ML-DFT-HSE06 gives Sr3InN3 in R-3 an electronic permittivity of 5.84.

ML-r2SCAN and HSE06 predicts that La₃AtO₇ in #63 has an electronic permittivity of 4.48.